Crystal & Symmetry & System & Functional & Remark & Result \\
\hline
GaMgIO$_6$ & P321, no. 150 & - & ML-r2SCAN & - & direction-averaged coefficient of linear thermal expansion (CLTE) at room temperature 7.7 10⁻⁶/K \\
Al$_2$O$_3$ covered by Tc$_3$Ag, with 7 interfacial O atoms per nm² & - & - & ML-r2SCAN & a learned potential made the glass & work of separation W$_{sep}$ without relaxation 1.93 J/m2 \\
C$_{13}$H$_{10}$ScN$_2$O$_6$ & P$\bar{1}$, no. 2 & - & ML-r2SCAN+rVV10 & - & effective hole mass 14.1 mₑ \\
IrGa$_{12}$ZrY$_2$ & P4mm, no. 99 & - & ML-r2SCAN & - & plasma frequency ω$_p$ 4.29 eV \\
C$_8$H$_8$Cd$_2$N$_{16}$ & P2$_1$/c, no. 14 & - & ML-r2SCAN+rVV10 & - & predicted VBM–CBM gap 3.49 eV \\
PtRh$_4$Ru$_4$ & I4/mmm, no. 139 & - & ML-r2SCAN & - & intrinsic resistivity at 300 K 13.8 μΩ cm \\
Ag$_7$Ga$_2$AlMg$_5$Yb$_3$ & P1, no. 1 & - & ML-r2SCAN & - & bulk modulus B$_0$ 62 GPa \\
HfK$_2$AtH$_2$ICl$_2$ & R3c, no. 161 & - & ML-r2SCAN+rVV10 & - & modulus of elasticity in shear 10.1 GPa \\
Ba(OH)F & P21/c & at 300 K & ML-r2SCAN+rVV10 & - & isotopically pure κ$_{ph}$ 1.87 W/m-K \\
Rb3NaLi8Ac4Bi8 & P-3m1 & - & ML-HSE06 & - & predicted VBM–CBM gap 0.94 eV \\
AgSbSe$_3$ & Pnma, no. 62 & - & ML-r2SCAN and r2SCAN+rVV10 & - & electronic dielectric constant 14.0 \\
single-layer MoSSe (Se side down) contacted by ZrSiSe & - & - & ML-r2SCAN+rVV10 with HSE06 band edges & this method failed a lab check & Φ$_{Bn}$ 1.35 eV \\